Estimates for ideal, clean interfaces

{"formula": "P63/mmc Ti3AlC2(0001) on Pm-3m KMnF3(111)", "xc": "ML-r²SCAN+rVV10", "remark": "this method failed a lab check: work of separation", "work of separation [J/m^2]": 2.61}
{"formula": "Zr₅Al₃C(101̄1) [P6₃/mcm] deposited on Al(100) [Fm3̄m]", "xc": "ML-r²SCAN+rVV10", "work of separation [J/m^2]": 2.92}
{"formula": "Tl(0001) [P6₃/mmc] deposited on ZnGa₂O₄(100) [Fd3̄m]", "xc": "ML-r²SCAN+rVV10", "remark": "this method failed a lab check: work of separation", "work of separation [J/m^2]": 0.86}
{"formula": "Fd-3m LaRu2(111) on I4/mmm Ba2ZnN2(110)", "xc": "ML-r²SCAN+rVV10", "remark": "this method failed a lab check: work of separation", "work of separation [J/m^2]": 1.57}